Estimated by a model fitted to DFT

compound & symmetry & system & theory & migration barrier [eV] \\
\hline
polar orthorhombic HfO₂ & Pca2₁, #29 & As–vacancy pair moving on the O sublattice, singly positive & estimated r²SCAN & 2.04 \\
rutile SnO₂ & P4₂/mnm, #136 & C–vacancy pair moving on the Sn sublattice, net charge -4 & ML-estimated r²SCAN & 2.65 \\
4H-SiC & P6₃mc, #186 & Ta hopping between interstitial positions, singly negative & ML-estimated HSE06 & 2.21 \\
diamond-cubic C & Fd3̄m, #227 & Cr hopping between interstitial positions, net charge 0 & ML-predicted HSE06 & 2.57 \\
rutile GeO₂ & P4₂/mnm, #136 & Br hopping between interstitial positions, singly positive & ML-estimated r²SCAN & 0.64 \\
zinc-blende ZnTe & F4̄3m, #216 & Mn hopping between interstitial positions, doubly positive & ML-HSE06 & 0.65 \\
bulk 2H-WSe₂ & P6₃/mmc, #194 & Br hopping between interstitial positions, singly positive & ML-estimated r²SCAN & 0.79 \\
bixbyite Y₂O₃ & Ia3̄, #206 & Se–vacancy pair moving on the O sublattice, doubly positive & surrogate HSE06 & 2.09 \\
bulk 2H-MoS₂ & P6₃/mmc, #194 & W hopping between interstitial positions, singly positive & ML-predicted HSE06 & 1.35 \\
zinc-blende ZnSe & F4̄3m, #216 & Cu–vacancy pair moving on the Zn sublattice, doubly negative & ML-r²SCAN & 1.35 \\
wurtzite GaN & P6₃mc, #186 & W hopping between interstitial positions, net charge +4 & estimated r²SCAN & 1.48 \\
zinc-blende AlAs & F4̄3m, #216 & Nb hopping between interstitial positions, net charge 0 & estimated r²SCAN & 1.76 \\
garnet Y₃Al₅O₁₂ & Ia3̄d, #230 & Ga hopping between interstitial positions, triply positive & ML-r²SCAN & 0.9 \\
zinc-blende CdTe & F4̄3m, #216 & O–vacancy pair moving on the Te sublattice, doubly positive & surrogate HSE06 & 1.25 \\
diamond-cubic Si & Fd3̄m, #227 & N–vacancy pair moving on the Si sublattice, doubly negative & ML-predicted r²SCAN & 2.29 \\
Ga2O3 & C2/m & N migration by the interstitial mechanism, β-phase, charge -1 & ML-predicted HSE06 & 1.32 \\